Approximate values from a learned model for possibly hypothetical materials (not first-principles results):

Within ML-r2SCAN, MnFeCo2Ir2Zn2 [P-4m2] is found to have a C13 of 166 GPa.

Within ML-r2SCAN+rVV10, BaSr3SnS5 [P1] is found to have a C13 of 30 GPa.

Within ML-r2SCAN, V4PdCu [I422] is found to have a C13 of 121 GPa.

Within ML-r2SCAN, Hf13Mn2AlNi2Te4 [P21/m] is found to have a C13 of 67 GPa.